The following values are all machine-learning estimates of the named functional's results, rather than calculations or measurements. Some random noise has been added.

Based on ML-estimated r2SCAN, the interfacial work of separation (both surfaces relaxed, impurity retained by the one that binds it more strongly) for the copper(001)/alumina(11-20) (corundum type) junction incorporating Si at 0.45 monolayer coverage (remark: not checked against measurements) is estimated at 1.0 J/m².
The work of adhesion (energy per area to part the interface into relaxed surfaces, leaving the impurity where the energy is lower) that ML-estimated r2SCAN assigns to gold(111) on rutile-type ruthenium dioxide (110) with 2.6e14 atoms/cm² of S where the two meet (remark: not checked against measurements) is about 0.5 J/m².
ML-estimated r2SCAN+rVV10 | the nickel(111)/monoclinic tungsten trioxide-type tungsten trioxide (010) boundary decorated with B at 0.10 monolayer coverage (remark: this method failed a lab check: a work of adhesion's change between two substrates) | relaxed work of adhesion | 0.9 J/m²
Note on rock salt-type zirconium nitride (001) covered first with C at an areal density of 9.5 nm^-2 and then with tungsten(110) (remark: this method has passed no lab check, and failed one on pairs that react): relaxed interfacial work of separation with ML-estimated r2SCAN+rVV10 is 3.0 J/m².
At the ML-estimated r2SCAN level, the relaxed film-substrate work of separation for nickel(111) bonded to fluorite-type barium fluoride (111) with F at an areal density of 4.6 nm^-2 in between (remark: not checked against measurements) is about 0.5 J/m².
For a system consisting of nickel monoaluminide (110) in contact with Co2Si-type dinickel silicide (210) across an interface containing 0.45 ML of Cl (remark: this method has passed no lab check, and failed one on pairs that react), the ML-estimated r2SCAN+rVV10 relaxed separation energy per unit area is about 0.61 J/m².
Q: What is the ML-estimated r2SCAN+rVV10 relaxed work of separation for the palladium(111)/delafossite-type PdCoO2(01-12) junction incorporating O impurities at 4.8e14 cm⁻² (remark: this method has passed no lab check, and failed one on pairs that react)? A: 1.7 J/m².
